Compound & Symmetry & Method & Effective mass of electrons [m0] \\
\hline
RhAlK$_{6}$F$_{12}$ & C2/m & ML-DFT (r2SCAN) & 11.4 \\
caesium cadmium bromide & Pm$\bar{3}$m & ML-r²SCAN+rVV10 & 0.211 \\
MnV2O6 & C2/m & ML-r²SCAN+rVV10 & 3.4 \\
Cs2PaUSe6 & Fm-3m & ML-r²SCAN+rVV10 & 3.1 \\
CaC2O2N2 & Cc & ML-r²SCAN+rVV10 & 3.4 \\
RaGdCsTe$_{3}$ & Cmcm & ML-r²SCAN+rVV10 & 1.67 \\
Na6NbSbTe8 & P-42m & ML-r²SCAN+rVV10 & 0.84 \\
AcMn$_{4}$O$_{10}$B$_{3}$ & Cm & ML-r²SCAN+U & 0.51 \\
C$_{5}$Rb$_{8}$LiVS$_{4}$ & P2$_{1}$2$_{1}$2$_{1}$ & ML-r²SCAN+rVV10 & 8.1 \\
MoLiFr$_{2}$F$_{6}$ & Fm$\bar{3}$m & ML-r²SCAN+U & 4.8 \\
MnCs$_{2}$S$_{2}$ & Ibam & ML-r²SCAN+rVV10 & 0.51 \\
CuY$_{2}$LiS$_{4}$ & Cmcm & ML-DFT (r2SCAN) & 0.66 \\
Te$_{7}$K$_{9}$NO & Pc & ML-r²SCAN+rVV10 & 1.25 \\
Bi$_{2}$ZrNF$_{14}$ & Ibam & ML-DFT (r2SCAN) & 20.0 \\
Rb2MgCdF6 & P21/c & ML-DFT (r2SCAN) & 0.56 \\
NbSn$_{2}$MnO$_{8}$ & Cmmm & ML-r²SCAN+U & 1.63 \\
InBiNa$_{2}$Br$_{6}$ & R3 & ML-r²SCAN+rVV10 & 1.41 \\
Sc$_{3}$YC$_{3}$ & R3c & ML-HSE06 with spin-orbit coupling where it matters, over all directions & 0.49 \\
Bi$_{2}$Ge$_{2}$Se$_{5}$ & Pnma & ML-r²SCAN+rVV10, without spin-orbit coupling, over all directions & 0.33 \\
NbO$_{5}$As & P4/n & ML-r²SCAN+U+rVV10 & 1.03 \\
Mg$_{2}$NaKH$_{2}$F$_{4}$ & Cmmm & ML-r²SCAN+rVV10 & 0.84 \\
PaAlPdO$_{6}$ & P312 & ML-DFT (r2SCAN) & 3.2 \\
HfSnMg$_{2}$O$_{6}$ & R$\bar{3}$ & ML-DFT (r2SCAN) & 0.45 \\
NaB$_{6}$C$_{6}$P$_{12}$H$_{30}$Br & Pmma & ML-r²SCAN+rVV10 & 1.77 \\